Surrogate-model predictions

formula; symmetry; case; method; remark; result
α-Al2O3; -; nearest-neighbor pair of Mg replacing an Al atom and substitutional Mg on the Al sublattice; ML-predicted HSE06; -; complex binding energy, Mg_Al(-1) + Mg_Al(0) → Mg_Al–Mg_Al(-1) 0.25 eV
cuprite (Cu2O); -; first-neighbour pair formed by the F_O substitutional defect and substitutional N on the O site; ML-predicted HSE06; -; binding energy (positive if they attract) (between neutral defects) 0.81 eV
monoclinic ZrO2; -; single Cr interstitial in the first coordination shell of the W_Zr substitutional defect; surrogate HSE06; -; binding energy (positive if they attract) (W_Zr(0) + Cr_i(+1) → W_Zr–Cr_i(+1)) 0.59 eV
wurtzite ZnO; -; Ni_Zn-V_Zn pair; estimated HSE06; -; binding energy (attraction positive) for Ni_Zn(+1) + v_Zn(+1) → Ni_Zn–v_Zn(+2) 0.65 eV
anatase TiO2; -; +3 state of the F_O-V_O pair; ML-estimated r2SCAN; -; rate-limiting migration barrier 1.16 eV
hafnon, HfSiO4; -; Mo_Hf-Si_Hf complex; estimated HSE06; shallow levels aren't counted; charge transition level (-2/-3) below the conduction band minimum 1.4 eV
polar orthorhombic HfO2; -; Pd_int^+3; estimated r2SCAN; -; energy barrier for diffusion (excluding formation) 2.6 eV
β-Si3N4; -; single B atom replacing Si in the first coordination shell of a vacancy left by a missing Si atom; surrogate HSE06; shallow levels aren't counted; 0/-1 level below the conduction band minimum 4.44 eV
zinc-blende SiGe; F-43m; B_Ge-Na_i pair, an ordered alloy; ML-predicted HSE06; -; binding energy for B_Ge(-1) + Na_i(+1) → B_Ge–Na_i(0) 0.29 eV
α-quartz SiO2; -; single N atom replacing O next to Al occupying one Si site; estimated HSE06; shallow levels aren't counted; E(0/-1) − E_VBM 3.03 eV
wurtzite AlN; P63mc; complex of an empty N lattice site and one Te atom in place of a host N atom at nearest-neighbour separation; ML-estimated HSE06; shallow levels aren't counted; transition level below conduction band (+2/+1) 2.23 eV
YOF; R-3m; Zr on interstitial sites in the +2 charge state, rhombohedral; ML-HSE06; -; migration enthalpy 1.82 eV